Surrogate-model predictions

ZrB₂ (11-20)/Hf₂Ge (112) junction; estimated r2SCAN+rVV10; work of separation W_sep 4.23 J/m²
P63/mmc Hf2S(0001) on I-42d AgGaTe2(110); estimated r2SCAN+rVV10 (remark: this method failed a lab check: work of separation); work of separation W_sep 2.44 J/m²